Estimates, from a fitted model

# ML-estimated band gap [electron-volts]; ML-estimated thermal conductivity [W/(m K)]
Zn0.8Cd0.2PSe, 1.8, 2.08
silver magnesium tin telluride (Ag2MgSnTe4), 1.0, 0.96
tetragonal FeGa2.5Al0.5 intermetallic (space group P42/mnm, no. 136), 0.36, 3.46
Sr3FeTa2O9 (space group P-3m1), 2.1, 2.04
cesium rubidium hydride (Cs0.94Rb0.06H), 4.2, 1.30
Ba2GeSe1.9Te2.1, 1.4, 0.76
Ba9Fe3S16, 1.3, 0.96
CdO0.9F0.1, 2.7, 4.26
Si0.8Ge0.2Se2O6 (space group P21/c), 5.5, 3.57
InGa2As3, 1.0, 9.0
thallium gallium copper selenide (Tl2Ga3CuSe6), 1.6, 0.62
FeO6Sb2, 1.3, 12.6
Nd(HF)(GaF4)2F, 8.3, 1.71
Eu2O4Se, 2.5, 2.92
Cu2MgSnS0.25O0.75Se3, 1.3, 1.36
Cs2AgBi0.2Sb0.8Br6, 2.1, 0.358
Sr3MgTa2O9, 4.5, 2.98
K9Nd6SbS15, 2.7, 1.44
As2BiErO8, 3.7, 2.15
monoclinic Co2FO4P (space group C2/c, no. 15), 4.2, 3.33
mercury samarium sulfide (HgSm2S4), 2.0, 1.38
Zn0.9Sb0.1O, 3.2, 5.7
aluminum gallium copper selenide (Al0.15Ga0.85CuSe2), 1.8, 3.22
Al4Ba3O19Sb2V2, 3.4, 1.92
GeLi4Se4, 2.6, 1.95
NaFeS1.6Se0.4 (space group I222), 1.2, 2.90
CsGe4LaO10, 4.8, 1.82
samarium iridium nickel oxide (Sm2IrNiO6), 0.58, 3.41
Cu1.6Zn1.1Hg0.15Sn0.98Se4, 0.9, 1.94
Na2As2SiSe6, 1.9, 0.74
tin barium sulfide (Sn0.41Ba0.59S), 2.4, 0.86
Li0.9Mg0.1Ge1.9Ga0.1N3, 3.8, 15.3